Formula; Theory; Remark; Young's modulus [GPa]
Ca32As16Te49S3 glass; ML-r²SCAN+rVV10; a learned potential made the glass; 28.2
Y33Se67 glass; ML-r²SCAN+rVV10; a learned potential made the glass; 45.8